Machine-learning estimates (not simulated directly).

Calculations on monolayer WSe<sub>2</sub> contacted by Ru(0001) with ML-r2SCAN+rVV10 with HSE06 band edges (remark: this method failed a lab check) yield an electron injection barrier of 0.84 eV. With ML-r2SCAN+rVV10 with HSE06 band edges, we obtain for monolayer BiOI on Ag(100) (remark: this method failed a lab check) an electron injection barrier of -0.57 eV. Calculations on monolayer α-In<sub>2</sub>Se<sub>3</sub> (tetrahedral In down) contacted by Fe(100) with ML-r2SCAN+rVV10 with HSE06 band edges (remark: this method failed a lab check) yield an electron injection barrier of 0.38 eV. Calculations on monolayer BiOBr contacted by Cu(100) with ML-r2SCAN+rVV10 with HSE06 band edges (remark: this method failed a lab check) yield an electron injection barrier of -0.51 eV. Calculations on monolayer GaS contacted by Pb(110) with ML-r2SCAN+rVV10 with HSE06 band edges (remark: this method failed a lab check) yield an electron injection barrier of 0.42 eV. With ML-r2SCAN+rVV10 with HSE06 band edges, we obtain for monolayer MoSi2N4 on Ta2Se (remark: this method failed a lab check) an electron injection barrier of 0.29 eV. Calculations on monolayer PbI<sub>2</sub> contacted by In(001) with ML-r2SCAN+rVV10 with HSE06 band edges (remark: this method failed a lab check) yield an electron injection barrier of -0.20 eV. Calculations on monolayer MoSSe (Se side down) contacted by As(0001) with ML-r2SCAN+rVV10 with HSE06 band edges (remark: this method failed a lab check) yield an electron injection barrier of 0.66 eV.